CoAlO3 [R-3] / ML-r2SCAN shifted to the HSE06 gap / α_direct at λ = 589 nm 0.0 per μm
Cs3TeS2 [P-62m, no. 189] / ML-r2SCAN+rVV10 shifted to the HSE06 gap / α_direct at λ = 589 nm 0.1 per μm
Sr3FeNb2O9 [P-3m1] / ML-r2SCAN+U shifted to the HSE06 gap / α_direct at λ = 589 nm 1.1 per μm
LaCuON [Pca21] / ML-r2SCAN shifted to the HSE06 gap / α_direct at λ = 589 nm 8.5 per μm
Rb2Si4O9 [P-62m] / ML-r2SCAN+rVV10 shifted to the HSE06 gap / α_direct at λ = 589 nm 0.0 per μm
C18H12NbN2O2 [P21/c, no. 14] / ML-r2SCAN+rVV10 shifted to the HSE06 gap / α_direct at λ = 589 nm 2.4 per μm
KZnBrCl2 [I-4m2, no. 119] / ML-r2SCAN+rVV10 shifted to the HSE06 gap / α_direct at λ = 589 nm 0.0 per μm
CsLu(CO3)2 [C2/c, no. 15] / ML-r2SCAN shifted to the HSE06 gap / α_direct at λ = 589 nm 0.0 per μm
Ac4Al9Co3H48 [Fm-3c] / ML-r2SCAN shifted to the HSE06 gap / α_direct at λ = 589 nm 0.0 per μm
NiHgAs4Pd4O20 [P21/c] / ML-r2SCAN+U shifted to the HSE06 gap / α_direct at λ = 589 nm 0.1 per μm
K2Ca2Hf4NpS16 [C2/m, no. 12] / ML-r2SCAN+rVV10 shifted to the HSE06 gap / α_direct at λ = 589 nm 0.0 per μm
GdSbSe3 [R3m, no. 160] / ML-r2SCAN+rVV10 shifted to the HSE06 gap / α_direct at λ = 589 nm 16.3 per μm
CuC6N2H16Br4 [P-1, no. 2] / ML-r2SCAN+rVV10 shifted to the HSE06 gap / α_direct at λ = 589 nm 0.0 per μm
VMoTe2Cl6O3F7 [Pm, no. 6] / ML-r2SCAN+rVV10 shifted to the HSE06 gap / α_direct at λ = 589 nm 0.0 per μm
magnesium beryllium tin nitride (MgBeSn2N4) [Cc, no. 9] / ML-r2SCAN shifted to the HSE06 gap / α_direct at λ = 589 nm 0.4 per μm
La3LiGeSe7 [P63] / ML-r2SCAN+rVV10 shifted to the HSE06 gap / α_direct at λ = 589 nm 0.0 per μm
strontium copper fluoride (Sr2Cu5F14) [C2/c, no. 15] / ML-r2SCAN shifted to the HSE06 gap / α_direct at λ = 589 nm 0.0 per μm
Na3Ag(NO3)4 [R32, no. 155] / ML-r2SCAN shifted to the HSE06 gap / α_direct at λ = 589 nm 0.0 per μm
C12H14I2N2Zn [C2/c, no. 15] / ML-r2SCAN+rVV10 shifted to the HSE06 gap / α_direct at λ = 589 nm 0.0 per μm
cesium nickel trichloride [Pm-3m, no. 221] / ML-r2SCAN+U shifted to the HSE06 gap / α_direct at λ = 589 nm 0.0 per μm
Sr3Li2CaBi2Se8 [P-1, no. 2] / ML-r2SCAN+rVV10 shifted to the HSE06 gap / α_direct at λ = 589 nm 0.1 per μm
Rb2LiThAgS2O2 [Imm2, no. 44] / ML-r2SCAN shifted to the HSE06 gap / α_direct at λ = 589 nm 0.0 per μm
barium vanadium sulfide (BaV2S6) [C222, no. 21] / ML-r2SCAN shifted to the HSE06 gap / α_direct at λ = 589 nm 17.0 per μm
C7H15NO10Ni [P-1, no. 2] / ML-r2SCAN+rVV10 shifted to the HSE06 gap / α_direct at λ = 589 nm 0.0 per μm